Surrogate-model predictions for known or invented materials (not simulated directly)

Task: estimate the ML-HSE06 result for v_Be in B3 BeTe (remark: further charges may be stable).
Answer: transition level above valence band (0/-1) 0.39 eV

Q: What does ML-r2SCAN+rVV10 give for a bismuth vanadate (010) (C2/c)/gallium selenide (0001) (P6_3/mmc) junction (remark: this method failed a lab check)?
A: The work of separation is 0.27 J/m².

Q: What does ML-r2SCAN+rVV10 give for Ge37Sn31Te32 glass (remark: a learned potential made the glass)?
A: The Young's modulus is 38.2 GPa.

Task: estimate the ML-r2SCAN result for MgZnBeO3 in P6322.
Answer: hole mass 2.16 m_e